## tetragonal RbAlF4(001) contacted by hexagonal Ta2AlC(0001)
ML-r2SCAN+rVV10 with HSE06 band edges results
remark: this method failed a lab check
φBn: 5.6 eV

## CaFe2O4-type strontium indium oxide, H(i) center
ML-DD-RSH-CAM results
remark: further charges may be stable
charge-state transition level (1+/0) referenced to the VBM: 4.6 eV